Machine-learning estimates, not calculations

{"formula": "SnO(001)–Al(001) interface", "xc": "ML-r2SCAN+rVV10", "remark": "this method failed a lab check: a work of adhesion's change between two substrates", "work of interfacial separation per unit area [J/m²]": 0.55}
{"formula": "Sr(0001)/IrGe(011) interface", "xc": "ML-r2SCAN+rVV10", "interface separation energy [J/m²]": 2.47}